Learned estimates of DFT results for real and hypothetical materials (not calculations).

L12 ScRh3(100) deposited on monoclinic Bi2Se3O10(11-1) | ML-r2SCAN+rVV10 with HSE06 band edges (remark: this method failed a lab check) | Schottky barrier height for electrons: 1.21 eV